Estimates, from a fitted model

ML-estimated coefficient of thermal expansion [ppm/°C]
P3̄m1 MgBa₃P₂O₉ | 13
Al₁.₀₄₄Ni₀.₈₁₃₆Cr₀.₀₉₀₄Pt₀.₀₄₈ | 12
Na₂CeN₂ | 17
Be₂CO₄ | 11
Cu₂Ta | 11
PtIn₄ | 16
FCl | 43
TiNi₂Pb | 15
PrPSe₄ | 13
Nd6Tl2Tb3 | 13
KEu₂Cl₅ | 26
K₂SrAg₁₂S₈ | 23
Na₀.₉₄Ti₀.₄₄Ni₀.₅₆O₂ | 12
Fm3̄m Ag₀.₉ClCu₀.₁ | 30
Zr₆AlSiC₄ | 8
Zr₂Mo | 7.4
Sr0.05Pb0.95S | 21
NaSr₄Mn₂Cu₂O₁₂ | 13
GdPtLiO₄ | 11
Al₀.₉Y₀.₁N | 4.9
Ti₀.₄Sn₀.₆O₂ | 5.2
CrSnSe4 | 11
ZrCdF6 | 8
Fm-3m Cs0.01Rb0.99F | 31